Surrogate-model predictions

* antiferrodistortive SrTiO3, Ge on Sr's site next to Hf on Sr's site: ML-predicted HSE06 binding energy (positive if they attract) (Ge_Sr(-1) + Hf_Sr(+1) → Ge_Sr–Hf_Sr(0)) 0.33 eV
* zinc-blende GaAs (space group F-43m), P on the As sublattice next to the Cu_Ga substitutional defect: ML-predicted HSE06 association energy for Cu_Ga(-2) + P_As(0) → Cu_Ga–P_As(-2) 0.06 eV
* rutile SnO2, substitutional Mg on the Sn sublattice next to interstitial Co: ML-estimated HSE06 binding energy when E_F lies at mid-gap 2.72 eV
* cubic Y2O3, substitutional W on the Y site next to substitutional C on the O site: surrogate HSE06 stabilization energy of the pair in C_O(-1) + W_Y(+1) → C_O–W_Y(0) 2.42 eV
* α-quartz SiO2, complex of Be at a Si site and Ge in place of one Si atom: estimated HSE06 binding energy for all-neutral constituents 0.27 eV
* bixbyite In2O3, complex of Mo replacing an In atom and the O vacancy: surrogate HSE06 (remark: shallow levels aren't counted) +3/+2 thermodynamic level (from VBM) 2.01 eV
* polar orthorhombic HfO2, first-neighbour pair formed by the Si_Hf substitutional defect and In on the Hf sublattice: ML-predicted HSE06 binding energy of the neutral pair 0.81 eV
* zinc-blende InP, extra Cr atom between lattice sites directly beside a single C atom replacing P: surrogate HSE06 binding energy (positive if they attract) (between neutral defects) 1.74 eV
* zinc-blende AlAs, +2 state of Sn(i): surrogate r2SCAN migration barrier 1.4 eV
* SiGe, ordered as zinc blende (the real alloy is random), interstitial S atoms in charge state +1: ML-estimated r2SCAN diffusion barrier 1.33 eV
* monoclinic ZrO2 (space group P21/c), complex of Ge substituting for Zr and a Cu interstitial: estimated HSE06 binding energy (positive if they attract) (Ge_Zr(0) + Cu_i(+1) → Ge_Zr–Cu_i(+1)) 0.57 eV
* 4H-SiC (space group P63mc), Nb on C's site next to vanadium (V, which isn't a vacancy) on Si's site: ML-predicted HSE binding energy Eb (positive = bound) for neutral defects 2.01 eV
* silicon-I, pair made of vanadium on a lattice site and interstitial vanadium: estimated HSE06 (remark: shallow levels aren't counted) (2+/+) defect level above the top of the valence band 0.03 eV
* h-BN (space group P63/mmc), Al on B's site next to As on N's site: surrogate HSE06 (remark: shallow levels aren't counted) +2/+1 ionization level above the VBM 0.86 eV
* beta-Ga2O3, Co_i defect paired with the Ni interstitial at nearest-neighbour distance: ML-predicted HSE06 fixed-charge binding energy for Co_i(+2) + Ni_i(+1) → Co_i–Ni_i(+3) -0.68 eV
* 2H-WSe2 (space group P63/mmc), complex of a K_W substitution and an extra, interstitial Li atom: estimated HSE06 defect-pair binding energy for K_W(-4) + Li_i(+1) → K_W–Li_i(-3) 1.62 eV
* α-quartz GeO2 (space group P3121), nearest-neighbour pair of C occupying one Ge site and the V_Ge defect: ML-HSE06 pair binding energy at total charge -4 0.91 eV
* crystalline InGaZnO4, with Ga and Zn ordered in rows, Mg on Zn's site next to P on Ga's site: ML-HSE06 binding energy, neutral complex from neutral partners 0.11 eV
* ZnTe (space group F-43m), He migration by the interstitial mechanism, zinc-blende, charge 0: ML-predicted r2SCAN diffusion barrier 0.59 eV
* Si3N4, diffusing Y interstitials [+1], β-phase: surrogate HSE06 diffusion barrier 0.33 eV
* corundum (Al2O3), complex of Ca replacing an Al atom and interstitial O: ML-HSE06 reaction energy gain for Ca_Al(+1) + O_i(+1) → Ca_Al–O_i(+2) 0.97 eV
* bulk 2H-WS2, interstitial Si atom in the +2 charge state: ML-HSE06 long-range migration barrier 1.15 eV
* 2H-MoS2, K at a site normally held by Mo next to a single Re atom replacing Mo: ML-predicted HSE06 energy released by the reaction K_Mo(-2) + Re_Mo(+1) → K_Mo–Re_Mo(-1) 1.16 eV
* MgO (space group Fm-3m), F substituting for O paired with an O vacancy: ML-estimated HSE06 pair binding energy at total charge +2 -0.42 eV
* rutile TiO2 (space group P42/mnm), Zr-on-Ti substitution next to Be substituting for Ti: surrogate HSE06 (remark: shallow levels aren't counted) E(0/-2) − E_VBM 0.69 eV
* Ge (space group Fd-3m), interstitial Ga diffusion, diamond-cubic, charge +3: surrogate r2SCAN energy barrier for diffusion (excluding formation) 0.82 eV
* YF3 (space group Pnma), Sn migration by the interstitial mechanism, orthorhombic, charge +2: surrogate HSE06 diffusion barrier 1.48 eV
* wurtzite GaN, Nb on Ga's site next to interstitial N: estimated HSE06 binding energy, neutral complex from neutral partners 2.04 eV
* La2O3, Re_La–V_La complex, q = -3, hexagonal: surrogate r2SCAN long-range migration barrier 2.28 eV
* bixbyite Sc2O3, interstitial Pt atoms in charge state 0: ML-predicted r2SCAN migration enthalpy 1.5 eV
* litharge-type SnO, nearest-neighbour configuration of Lu on the Sn sublattice and S at a site normally held by O: surrogate HSE06 binding energy (positive if they attract) (Lu_Sn(-1) + S_O(0) + 2 h⁺ → Lu_Sn–S_O(+1)) 0.43 eV
* Si2N2O (space group Cmc21), nearest-neighbor pair of a Te atom occupying an O site and Ni at a Si site: ML-HSE06 (remark: shallow levels aren't counted) (+1/0) level measured from the valence band maximum 1.28 eV